Estimated by a model fitted to DFT

β-Si3N4, aluminum at a silicon site next to zirconium in place of one silicon atom / estimated HSE06 / energy gain upon Al_Si(0) + Zr_Si(0) → Al_Si–Zr_Si(0) 0.07 eV